Estimates only: a machine-learned model predicted what each named method would give, and no value below is a calculation or measurement. Some random noise has been added.

The ML-HSE result for the vacancy-dopant cluster binding energy (amount by which the neutral cluster lies below all its isolated neutral parts) of the dopant-decorated vacancy Bi2AlV in diamond cubic Si (Fd-3m) is 4.7 eV.
Using ML-HSE, we find that the attachment energy (one extra neutral interstitial joining a neutral cluster, positive if bound) for interstitial Fe attached to the dopant-decorated vacancy S2V in diamond cubic Si (Fd-3m) is 2.5 eV.
In the case of an interstitial vanadium atom trapped by a vacancy whose nearest neighbours include two Se in diamond cubic silicon, the sequential binding energy (energy with which the preformed neutral cluster holds one further neutral interstitial) from ML-HSE is 2.3 eV.
Checked the ML-HSE association energy (> 0 is attractive) for neutral pair from neutral constituents for As on the Ge site complexed with interstitial Cu (As_Ge–Cu_i) in zinc-blende SiGe (ordered alloy structure) and got 0.3 eV.
For substitutional boron adjacent to substitutional calcium in diamond cubic elemental silicon, the ML-HSE E_bind (neutral pair from neutral constituents, isolated defects minus complex) is about 0.65 eV.
In this work, the binding energy of the complex for neutral defects (> 0 is attractive) for a pair made of a lanthanum dopant on a germanium site and a beryllium dopant on a silicon site (La_{Ge}–Be_{Si}) in zinc-blende Si0.5Ge0.5 (ordered alloy structure) at the ML-HSE level is about 1.54 eV.
Modelling the Nb–W complex (Nb_{Si}–W_{Si}) in zinc-blende Si0.5Ge0.5 (an ordered alloy) with ML-HSE, one finds that the complex binding energy (neutral defects, positive = bound) is 2.14 eV.
The short answer is that the ML-HSE E$_{bind}$ (neutral pair from neutral constituents, energy cost of separating the pair) for In on Si's site next to interstitial Mn in zinc-blende SiGe (F-43m, an ordered alloy) is 1.38 eV.
Note on a single vanadium interstitial added to a monovacancy with four Zn substituted in its first shell in Ge (remark: all defects neutral): interstitial trapping energy with ML-HSE is 2.4 eV.
Going by ML-HSE, the complex binding energy for neutral pair from neutral constituents (> 0 is attractive) for the H(i)-Zn(Ge) complex in diamond-cubic germanium (Fd-3m) should be about 1.5 eV.
For a vacancy–Mg defect pair (V_{Si}–Mg_{Si}) in zincblende GeSi (F-43m, ordered alloy), we find the ML-HSE binding energy (energy cost of separating the pair) for neutral pair from neutral constituents to be 2.23 eV.
We consider a vacancy with four In on neighbouring lattice sites in diamond-cubic Ge (Fd-3m) after capturing an interstitial Fe atom, for which the ML-HSE trapping energy (energy released when the neutral cluster binds one more neutral interstitial) is about 1.7 eV.
ML-HSE puts the trapping energy (energy released when the neutral cluster binds one more neutral interstitial) for diamond-cubic Ge (Fd-3m) containing an extra Ta atom between lattice sites attached to the vacancy-centred Bi3V cluster at about 1.5 eV.
The table lists the ML-HSE binding energy for neutral defects (energy cost of separating the pair) for Mn at an interstitial site adjacent to a substitutional Cr impurity in Ge as 2.8 eV.
The binding energy for neutral defects (positive if bound) that ML-HSE assigns to Fe on Si's site next to interstitial Pt in diamond cubic Si (Fd-3m) is 1.8 eV.
Going by ML-HSE, the binding energy for neutral pair from neutral constituents (positive if bound) for the lanthanum-niobium pair ($\mathrm{La_{Ge}}$–$\mathrm{Nb_{i}}$) in α-Ge should be 2.62 eV.
In the case of F on Ge's site next to Na on Ge's site in diamond-cubic Ge (Fd-3m), the pair binding energy for neutral pair from neutral constituents (energy released on pairing) from ML-HSE is about 3.2 eV.
Density functional theory with ML-HSE puts the binding energy of the added interstitial for the defect in Si made by adding interstitial Hf to a monovacancy with two As substituted in its first shell (remark: all defects neutral) at 2.91 eV.
